# Neural-network predictions (not calculations)

Task: estimate the ML-DFT (r2SCAN) result for La2CaIn [I4/mmm].
Answer: predicted bandgap 0.00 eV

Q: What does ML-DFT (r2SCAN) give for NiCuBe2 [Fm-3m]?
A: The predicted bandgap is 0.00 eV.

Task: estimate the ML-DFT (r2SCAN) result for Zn₃Hf₂ [P4/m].
Answer: predicted bandgap 0.00 eV

Task: estimate the ML-DFT (r2SCAN) result for Sc₂LaS₃ [P3̄m1].
Answer: predicted bandgap 0.00 eV